Machine-learning estimates, not calculations

When FeB-type ZrGe(001) deposited on tetragonal HfO₂(001) is calculated with ML-estimated r²SCAN+rVV10 (remark: this method failed a lab check: work of separation), the work of separation is 1.37 J/m².